Within ML-r2SCAN, Co2NbSn2Ta [Pm] is found to have a hole mass of 1.36 m_e.
the interface between TaY and Al2O3, with 2 O/nm² at the interface was studied in ML-r2SCAN (remark: a learned potential made the glass; this method failed a lab check), where its effective work function equals 3.34 eV.
Ti on Y's site in YTiO2 [P63/mmc] (in the growth that favours it most) was studied in ML-r2SCAN with HSE06 band edges (remark: further charges may be stable), where its formation energy with Fermi level in mid gap equals 1.05 eV.
Within ML-r2SCAN+rVV10, averaged at 300 K, AlBa4NbO8 [P-1] is found to have a mean hole mass of 6.9 mₑ.
Within ML-r2SCAN+rVV10, GaTe monolayer in contact with TaC(100) is found to have a unrelaxed work of separation of 0.56 J/m².
Within ML-RPBE, the (21-31) surface of Hf8Mg3Zn3In2 [P-6m2] is found to have an adsorption energy of OH by RPBE of -2.14 eV.
Within ML-r2SCAN, HfO8Te3 [Ia-3] (at 300 K) is found to have an isotopically pure lattice thermal conductivity of 1.23 W/(m K).
SnVO3 [P-1] was studied in ML-r2SCAN+U, where its hole mass equals 2.20 m_e.
Al4Mg2Zr [Immm] was studied in ML-r2SCAN, where its plasma frequency equals 4.20 eV.
amorphous 56.1HfO2-25.2Ga2O3-18.7Al2O3 (mol%) was studied in ML-r2SCAN+rVV10 (remark: a learned potential made the glass), where its Young's modulus equals 136 GPa.
Within ML-r2SCAN with HSE06 band edges, lanthanum on the strontium site in tristrontium tungstate [P2_1/c] (remark: further charges may be stable) is found to have a transition level above valence band (+1/0) of 3.84 eV.
CuPd(110) on BiOCl(001) (matlockite structure) was studied in ML-r2SCAN+rVV10 with HSE06 band edges, where its electron barrier equals 0.02 eV.
A (011)-oriented surface of AgBaSe3Tb [Cmcm] (from the bulk band edges) was studied in ML-HSE06 (remark: 4f levels left out), where its ionization energy equals 5.73 eV.
Within ML-HSE06, a zirconium monovacancy in HfO4Zr [I4_1/a] (remark: further charges may be stable) is found to have a transition level above valence band (+1/0) of 1.57 eV.
amorphous Ge12Sb12Te32Se44 was studied in an ML model of a learned potential, where its density equals 4.93 g/cm³.
Within ML-r2SCAN+rVV10, amorphous 67B2O3-33Y2O3 (mol%) (remark: a learned potential made the glass) is found to have a density of 3.46 g/cm³.
Ag6O8SSi [I4_1/amd] (at 300 K) was studied in ML-r2SCAN, where its isotopically pure lattice thermal conductivity equals 1.21 W/(m K).
Within ML-r2SCAN, In4Lu [I4/m] is found to have a phonon-limited resistivity at 300 K of 17.0 μΩ cm.
the ZrNi/4H-SiC(000-1) interface was studied in ML-r2SCAN, where its interface energy equals 1.26 J/m².
Within ML-r2SCAN, CrMnB4 [P3212] is found to have a shear modulus of 215 GPa.
Within ML-r2SCAN, SrTiC [Cmme] is found to have a bulk modulus of 50.0 GPa.
Interstitial gallium diffusion in FeGa4 [Im-3m] (path: the easiest) was studied in ML-r2SCAN on a learned potential's paths, where its migration barrier equals 0.40 eV.
Within ML-r2SCAN+U, Li5NiO4 [Pmmn] (remark: without LO-TO splitting) is found to have a highest zone-center phonon of 701 cm⁻¹.
Within ML-r2SCAN+rVV10, a (131)-oriented surface of BiPd6Te5 [C2/m] is found to have a work function of 4.77 eV.